Approximate values: calculated results with some random noise added.

If you need the E_bind (neutral pair from neutral constituents, energy cost of separating the pair) for the complex formed by S-site Cl and a vacant Zn site (ClS–VZn) in zinc-blende ZnS (#216), approximate HSE06 gives 3.03 eV.
If you need the E_bind (neutral pair from neutral constituents, energy cost of separating the pair) for Y on Hf's site next to a vacancy of O in monoclinic HfO2 (P21/c), approximate HSE06 gives 4.16 eV.
Within the approximate HSE06 approximation, the E_bind (neutral pair from neutral constituents, energy cost of separating the pair) for the complex formed by Al-site Ga and a vacant O site (GaAl–VO) in alpha-aluminium oxide (#167) takes the value about 1.5 eV.
For the complex formed by In-site Cd and antisite P on the In sublattice (CdIn–PIn) in InP (indium(III) phosphide), approximate HSE06 gives the E_bind (neutral pair from neutral constituents, energy cost of separating the pair) as 1.34 eV.
The entry for interstitial H next to interstitial O in zinc-blende SiGe (F-43m, an ordered alloy) records the approximate HSE06 E_bind (neutral pair from neutral constituents, energy cost of separating the pair) as about 0.98 eV.
Checked the approximate HSE06 E_bind (neutral pair from neutral constituents, energy cost of separating the pair) for the complex formed by Zr-site Ca and O-site F (CaZr–FO) in monoclinic zirconium oxide (#14) (remark: the host may rearrange around Ca_Zr(0)) and got about 4.1 eV.
